Estimates from a network trained on simulations for real and hypothetical materials (not calculations).

Fe₀.₆₅B₀.₂₂Ti₀.₁₃ amorphous alloy
functional: ML-r2SCAN
remark: a learned potential made the glass
formation energy: -0.05 eV/atom